Compound & Symmetry & Case & Method & Remark & Result \\
\hline
rhombohedral LaCu$_3$S$_3$ & R$\bar{3}$ & Cu diffusion via vacancies, ion charge: 2, path: the easiest & ML-r2SCAN+rVV10 on a learned potential's paths & - & migration barrier 0.73 eV \\
amorphous Sr–B–O–N (49.4 at.% Sr, 2.1 at.% B, 40.8 at.% O and 7.8 at.% N) & - & - & ML-r2SCAN+rVV10 & a learned potential made the glass & elastic modulus (E) 47.7 GPa \\
monoclinic CsSr$_4$YAs$_4$ & C2/m & point defect V$_\text{Y}$ & ML-DD-RSH-CAM & further charges may be stable & (0/-1) acceptor level above the valence band 0.89 eV \\
orthorhombic Sr$_2$MnSnS$_5$ & Cmc2$_1$ & - & ML-r²SCAN & without LO-TO splitting & maximum zone-center phonon frequency (no LO-TO splitting) 357 cm⁻¹ \\
amorphous Si–Y–Mg–O (22.3 at.% Si, 9.1 at.% Y, 5.1 at.% Mg and 63.4 at.% O) & - & - & ML-r²SCAN & a learned potential made the glass & zero-frequency dielectric constant 8.0 \\
triclinic MoNSeO$_7$ & P$\bar{1}$ & - & ML-r2SCAN+rVV10 & - & average LTC at 300 K excluding isotope scattering, from r2SCAN Boltzmann transport calculations 1.48 W/m-K \\
rhombohedral Y$_2$Co$_6$Bi$_4$Te$_{15}$ & R$\bar{3}$m & - & ML-r2SCAN+rVV10 & - & bulk modulus K 49.6 GPa \\
triclinic NaEu(P$_2$O$_4$)(SO$_3$)·3H$_2$O & P$\bar{1}$ & (115)-oriented surface, from the bulk band edges & ML-r2SCAN+rVV10 & - & ionization potential (IP) 6.40 eV \\
tetragonal Ru$_5$Si$_2$ & I4$_1$/amd & - & ML-r²SCAN & - & estimated energy gap 0.00 eV \\
trigonal Sr$_{11}$Al$_5$Sn$_2$O$_4$ & P312 & - & ML-HSE06 & - & estimated energy gap 0.00 eV \\
cubic Y$_2$C$_2$O$_7$ & Fd$\bar{3}$m & neutral point defect V$_\text{O}$, O-rich chemical potentials & ML-r2SCAN+U & - & ΔE$_f$ 4.79 eV \\
amorphous Sb21Si4Te75 & - & - & ML-r2SCAN+D3 & a learned potential made the glass & formation energy per atom 0.05 eV per atom \\
cubic Cs$_2$LiNpBr$_6$ & Fm$\bar{3}$m & - & ML-r2SCAN+rVV10 & - & formation energy -2.01 eV per atom \\
film of PbS(100) on ZnSe(100) & - & - & ML-r2SCAN+rVV10 with HSE06 band edges & - & valence band step from the substrate to the film 0.52 eV \\
In0.125Ga0.875As/Al0.1875Ga0.8125As0.625P0.375 on GaAs0.625Sb0.375(001) & - & - & ML-HSE06+SOC & this method failed a lab check & conduction band step from the first layer to the second layer 0.43 eV \\
amorphous Ti–Te–O (20.7 at.% Ti, 12.7 at.% Te and 66.7 at.% O) & - & - & ML-r2SCAN+rVV10 & a learned potential made the glass & elastic modulus (E) 75 GPa \\
Ga$_2$AsSb(001)/Zr$_6$FeAl$_2$ interface & - & - & ML-r²SCAN & - & interfacial energy γ -0.43 J/m^2 \\
orthorhombic SO$_2$ (sulfur dioxide) & Pnma & (001)-oriented surface & ML-r²SCAN & - & ionization potential (IP) 8.25 eV \\
LaCuMnSe3 & Ima2 & - & ML-r2SCAN, averaged at 300 K, over all directions & - & direction-averaged hole mass 1.30 m₀ \\
MoSSe monolayer (Se side down)/NbS$_2$ & - & - & ML-r2SCAN+rVV10 & - & rigid work of separation 0.36 J/m^2 \\
monoclinic Ni$_8$Nb$_2$Te & C2/m & (20$\bar{1}$)-oriented surface & ML-RPBE & - & H adsorption energy (RPBE) -0.54 eV \\
Sc(0001) deposited on rock salt-structured BaO(110) & - & - & ML-r2SCAN+rVV10 & this method failed a lab check & interfacial cleavage energy 1.89 J/m^2 \\
SrZr0.75Sn0.25O3/SrZrO3 on SrZr0.75Sn0.25O3(001) & - & - & an ML model of a dielectric-dependent hybrid+SOC & this method failed a lab check & conduction band step from the first layer to the second layer -0.30 eV \\
two-layer NbO$_2$I & - & - & ML-r2SCAN+rVV10 & this method failed a lab check & reversible work of separation per unit interface area 0.267 J/m^2 \\